Output of a DFT surrogate for possibly hypothetical materials (not simulated directly).

Q: What does ML-r2SCAN+rVV10 give for Ga<sub>3</sub>AsS<sub>3</sub> (Cm)?
A: The C<sub>11</sub> is 105 GPa.

Task: estimate the ML-r2SCAN+rVV10 result for Si<sub>4</sub>AsTeSe<sub>2</sub> (P2/m).
Answer: C<sub>11</sub> 110 GPa

Q: What does ML-r2SCAN give for In<sub>2</sub>Al<sub>2</sub>SrTe<sub>8</sub>S (Pmn2<sub>1</sub>)?
A: The C<sub>11</sub> is 46 GPa.

Task: estimate the ML-r2SCAN result for PtFe<sub>7</sub>Zr<sub>7</sub>HfC<sub>12</sub> (P-62m).
Answer: C<sub>11</sub> 400 GPa

Q: What does ML-r2SCAN give for PdFeLa<sub>2</sub>C (P4/mmm)?
A: The C<sub>11</sub> is 160 GPa.

Q: What does ML-r2SCAN give for Rh<sub>5</sub>Ta<sub>3</sub>B<sub>2</sub> (P4/mbm)?
A: The C<sub>11</sub> is 430 GPa.

Task: estimate the ML-r2SCAN result for Sr3CaNi3PdF16 (I4/mcm).
Answer: C<sub>11</sub> 128 GPa

Task: estimate the ML-r2SCAN result for HgF (Pm-3m).
Answer: C<sub>11</sub> 98 GPa

Q: What does ML-r2SCAN give for V<sub>5</sub>Mg<sub>3</sub>La<sub>3</sub>O<sub>20</sub> (P3m1)?
A: The C<sub>11</sub> is 188 GPa.

Q: What does ML-r2SCAN give for NiZn<sub>3</sub>Ca (Pm-3m)?
A: The C<sub>11</sub> is 156 GPa.

Q: What does ML-r2SCAN+rVV10 give for Rb<sub>2</sub>TeSe<sub>3</sub> (P2<sub>1</sub>/c)?
A: The C<sub>11</sub> is 19 GPa.

Q: What does ML-r2SCAN give for Ni<sub>4</sub>NbZr<sub>4</sub>N<sub>4</sub> (P-42m)?
A: The C<sub>11</sub> is 377 GPa.

Q: What does ML-r2SCAN give for CdNbTi<sub>8</sub>La<sub>3</sub> (Pnn2)?
A: The C<sub>11</sub> is 108 GPa.

Q: What does ML-r2SCAN+rVV10 give for BaP2S6 (Fdd2)?
A: The C<sub>11</sub> is 40 GPa.

Q: What does ML-r2SCAN give for Sc3SnAl3C2 (P-62m)?
A: The C<sub>11</sub> is 217 GPa.

Task: estimate the ML-r2SCAN result for TbNiIn5 (#123).
Answer: C<sub>11</sub> 123 GPa

Task: estimate the ML-r2SCAN result for Mg<sub>8</sub>Cu<sub>3</sub>NpSe<sub>16</sub> (R3m).
Answer: C<sub>11</sub> 92 GPa

Task: estimate the ML-r2SCAN result for Ga<sub>4</sub>NbMg<sub>2</sub> (I4/mmm).
Answer: C<sub>11</sub> 143 GPa

Task: estimate the ML-r2SCAN result for GaPbS<sub>3</sub> (Pnma).
Answer: C<sub>11</sub> 53 GPa

Q: What does ML-r2SCAN give for InAs<sub>2</sub>Au<sub>3</sub> (P4/mmm)?
A: The C<sub>11</sub> is 126 GPa.

Q: What does ML-r2SCAN give for Zn<sub>4</sub>Tl<sub>3</sub>F<sub>12</sub> (Im-3)?
A: The C<sub>11</sub> is 124 GPa.

Task: estimate the ML-r2SCAN result for Bi<sub>2</sub>Ir (Pa-3).
Answer: C<sub>11</sub> 170 GPa

Task: estimate the ML-r2SCAN result for TiAlNS<sub>2</sub> (P-3m1).
Answer: C<sub>11</sub> 222 GPa

Q: What does ML-r2SCAN give for Sn<sub>7</sub>Mn<sub>4</sub>Tm<sub>4</sub> (I4/mmm)?
A: The C<sub>11</sub> is 142 GPa.

Q: What does ML-r2SCAN give for TiAs<sub>2</sub> (Pnma)?
A: The C<sub>11</sub> is 219 GPa.

Task: estimate the ML-r2SCAN result for NbAgO<sub>2</sub> (C2/m).
Answer: C<sub>11</sub> 230 GPa

Q: What does ML-r2SCAN give for ZnCuYMg (F-43m)?
A: The C<sub>11</sub> is 108 GPa.

Q: What does ML-r2SCAN give for Ir<sub>9</sub>Ga<sub>10</sub>La<sub>6</sub> (Cmmm)?
A: The C<sub>11</sub> is 193 GPa.

Task: estimate the ML-r2SCAN result for InZn<sub>2</sub>RhSc<sub>4</sub> (R-3m).
Answer: C<sub>11</sub> 162 GPa

Q: What does ML-r2SCAN give for ZnAl<sub>4</sub>MnSc<sub>2</sub>Se<sub>12</sub> (R3)?
A: The C<sub>11</sub> is 88 GPa.

Task: estimate the ML-r2SCAN result for Ni<sub>3</sub>Sc<sub>5</sub>O (Cccm).
Answer: C<sub>11</sub> 172 GPa

Q: What does ML-r2SCAN give for Ga<sub>2</sub>AlLi<sub>3</sub>N<sub>4</sub> (Pna2<sub>1</sub>)?
A: The C<sub>11</sub> is 283 GPa.